{"formula": "SrZnBiH", "sg": "P4/nmm, no. 129", "xc": "ML-r2SCAN meta-GGA", "mean electron effective mass [electron masses]": 0.188}
{"formula": "In3AsTeS2", "sg": "Cm", "xc": "ML-r²SCAN+rVV10", "mean electron effective mass [electron masses]": 0.133}